Pd₉Cu₂Zn in P4/mmm | ML-DFT-r2SCAN | states at the Fermi level 1.03 per eV per atom
La₂ZrBe₄Ga₃ in Cmc2₁ | ML-DFT-r2SCAN | states at the Fermi level 0.512 per eV per atom
RhTi2Al20 in Cm | ML-DFT-r2SCAN | states at the Fermi level 0.351 per eV per atom
Sc8Al2In11GaBi in Cmm2 | ML-DFT-r2SCAN | states at the Fermi level 0.464 per eV per atom
Ti₆PdSn in Pm3̄ | ML-DFT-r2SCAN | states at the Fermi level 0.98 per eV per atom
InPbTe₃ in P2₁/m | ML-r2SCAN+rVV10 | states at the Fermi level 0.290 per eV per atom
LaEuCo2Ge2C in Cm | ML-DFT-r2SCAN | states at the Fermi level 0.610 per eV per atom
BaNi₆Ag₅Sn₉ in Pmm2 | ML-DFT-r2SCAN | states at the Fermi level 0.383 per eV per atom